ML estimates for real and hypothetical materials (not first-principles results):

Compound	Theory	Remark	Work of separation [J/m2]
TaIr₃(100) (Pm-3m) on top of Si₃Ge(112) (P-4m2) [diamond structure (110)]	ML-r2SCAN+rVV10	this method failed a lab check	5.04
Fd-3m ZrW2(110) on F-43m CdS(100)	ML-r2SCAN+rVV10	this method failed a lab check	3.31
TiSi₂(010) (Cmcm) on top of CuInS₂(103) (I-42d)	ML-r2SCAN+rVV10	this method failed a lab check	1.99
Ag(100) (Fm-3m) on top of CdSiAs₂(110) (I-42d)	ML-r2SCAN+rVV10	this method failed a lab check	1.22
ZnSe(110) (F-43m) on top of RbYS₂(11-20) (R-3m)	ML-r2SCAN+rVV10	this method failed a lab check	0.61
MoS₂(0001) (P6₃/mmc) on top of Hf₂N₂S(0001) (P-3m1), fit 2	ML-r2SCAN+rVV10	this method failed a lab check	0.40
I41/amd Sn(100) on Pm-3m KHgF3(110)	ML-r2SCAN+rVV10	this method failed a lab check	1.13
P-3m1 Pr2O3(0001) on R-3m Ba3P2O8(0001)	ML-r2SCAN+rVV10	this method failed a lab check	0.52
P63/mmc Sr(0001) on P6222 NbSi2(10-10), fit 3	ML-r2SCAN+rVV10	this method failed a lab check	2.08
Cu(100) (Fm-3m) on top of Cu₂CdSnTe₄(001) (I-42m)	ML-r2SCAN+rVV10	this method failed a lab check	1.39
AlSb(100) (F-43m) on top of KLaTe₂(10-14) (R-3m)	ML-r2SCAN+rVV10	this method failed a lab check	0.64
Ru₅Si₃(010) (Pbam) on top of InVO₄(010) (Cmcm), fit 2	ML-r2SCAN+rVV10	this method failed a lab check	1.82
HfO₂(001) (P4₂/nmc) on top of SrO₂(001) (I4/mmm)	ML-r2SCAN+rVV10	this method failed a lab check	0.74
R-3m NaHF2(11-20) on Pbam PbZrO3(001)	ML-r2SCAN+rVV10	this method failed a lab check	0.84
CuGaSe₂(110) (I-42d) on top of Ta₂B(211) (I4/mcm), fit 2	ML-r2SCAN+rVV10	this method failed a lab check	2.36
SrY₂O₄(001) (Pnma) on top of Mg₃P₂(110) (Ia-3)	ML-r2SCAN+rVV10	this method failed a lab check	1.21